These calculated values have been blurred a little, so none is exact

α-Al2O3, Hf on Al's site next to Y on Al's site
functional: approximate HSE06
E_B (neutral): 0.62 eV

beta-Si3N4, N vacancy
functional: approximate HSE06
0/-1 thermodynamic level below the CBM: 2.55 eV

cubic Y2O3 (space group Ia-3), complex of substitutional F on the O sublattice and a Ge_Y substitution
functional: approximate HSE06
remark: some electrons of F_O–Ge_Y(-4) may be the host's own; the host may rearrange around F_O–Ge_Y(-4)
-2/-4 charge-state transition energy above the VBM: 5.41 eV

hexagonal La2O3 (space group P-3m1), Hf on the La sublattice with a vacancy left by a missing La atom as its nearest neighbour
functional: approximate HSE06
association energy for Hf_La(+1) + v_La(-3) → Hf_La–v_La(-2): 0.69 eV

silicon, C_Si-Ga_Si complex
functional: approximate HSE06
binding energy (positive if they attract) (between neutral defects): 0.29 eV

monoclinic HfO2 (space group P21/c), single F atom replacing O directly beside substitutional Ti on the Hf site
functional: approximate HSE06
energy lowering upon pairing, F_O(+1) + Ti_Hf(-1) → F_O–Ti_Hf(0): 0.67 eV

zinc-blende AlAs, nearest-neighbour configuration of O on the As sublattice and substitutional Be on the Al site
functional: approximate HSE06
binding energy (Fermi level at the valence band's top): 1.12 eV

Ge, N on Ge moving with a neighbouring V_Ge with charge -1, diamond-cubic
functional: approximate r2SCAN
remark: At the lowest form or the saddle a carrier is only weakly bound, and spreads over much of the supercell
hopping barrier for long-range diffusion (in all three dimensions): 2.13 eV

orthorhombic NiSi, Ti on the Ni site paired with a Ni vacancy
functional: approximate r2SCAN
remark: The lowest form has the vacancy as far from the guest as the definition allows, so they may repel, and be kept together only by the definition
energy barrier for diffusion (excluding formation) (along [0 1 0]): 1.56 eV

monoclinic ZrO2 (space group P21/c), C-on-O substitution as a nearest neighbour of the Si-on-Zr substitution
functional: approximate HSE06
+4/+3 level, VBM-referenced: 2.46 eV

ZB InP, complex of a N atom occupying a P site and N in place of one P atom
functional: approximate HSE06
binding energy (positive if they attract) (Fermi level at the conduction band's bottom): -0.17 eV

molybdenite (MoS2) (space group P63/mmc), missing Mo atom beside the Mo vacancy
functional: approximate HSE06
remark: v_Mo–v_Mo can rearrange into a lower defect
binding energy for v_Mo(0) + v_Mo(0) → v_Mo–v_Mo(0): 2.55 eV

4H-SiC, N_i interstitial beside substitutional Cl on the C sublattice
functional: approximate HSE06
remark: Cl_C–N_i(+2) is lower with its parts further apart; N_i can rearrange into a lower defect
fixed-charge binding energy for Cl_C(+2) + N_i(0) → Cl_C–N_i(+2): 1.28 eV

GeO2 (space group P42/mnm), F migration by the vacancy mechanism, rutile, on O's site, paired with a vacancy of O, charge +3
functional: approximate r2SCAN
remark: The guest and the vacancy have formal charges of one sign, so they may repel, and be kept together only by the definition
migration enthalpy (along [0 0 1]): 1.34 eV

GaP (space group F-43m), As migration by the interstitial mechanism, zinc-blende, charge -1
functional: approximate HSE06
activation energy for migration (in all three dimensions): 0.96 eV

SiGe, ordered as zinc blende (the real alloy is random), C in place of one Si atom beside B replacing a Si atom
functional: approximate HSE06
remark: B_Si–C_Si(-1) can rearrange into a lower defect; B_Si(-1) can rearrange into a lower defect; C_Si(0) can rearrange into a lower defect
binding energy evaluated at the conduction band's bottom: -0.23 eV

2H-WSe2 (space group P63/mmc), Cl_Se-V_W complex
functional: approximate HSE06
remark: at or just beyond a band edge in HSE06
ε(+1/0) − E_V: -0.88 eV

diamond, one As atom in place of a host C atom immediately neighbouring a single B atom replacing C
functional: approximate HSE06
binding energy in the neutral charge state: 6.37 eV

HfZrO4 (space group Pc), substitutional N on the O site directly beside one Ta atom in place of a host Hf atom, an ordered alloy
functional: approximate HSE06
fixed-charge binding energy (q = +3): -0.2 eV

alpha-quartz SiO2, nearest-neighbour pair of the H interstitial and As substituting for Si
functional: approximate HSE06
remark: As_Si–H_i(+2) is lower with its parts further apart
equilibrium binding energy at the valence band's top: -1.51 eV

sphalerite-type CdTe, In_Cd-P_Te complex
functional: approximate HSE06
charge-neutral pair binding energy: 1.89 eV

bixbyite In2O3, one Si atom in place of a host In atom and the In monovacancy side by side
functional: approximate HSE06
remark: the host may rearrange around Si_In–v_In(+3); the host may rearrange around Si_In–v_In(+2)
depth of the +3/+2 level below the CBM: 1.87 eV

w-AlN, N interstitial paired with one B atom in place of a host Al atom at nearest-neighbour distance
functional: approximate HSE06
binding energy (positive if they attract) (B_Al(+1) + N_i(+2) → B_Al–N_i(+3)): 1.69 eV

tetragonal SrTiO3, Sc_Ti-V_O complex
functional: approximate HSE06
remark: sensitive to the host's soft mode; the perfect host can distort, which the reference lacks
binding energy (positive if they attract) (Sc_Ti(-1) + v_O(+2) → Sc_Ti–v_O(+1)): -0.15 eV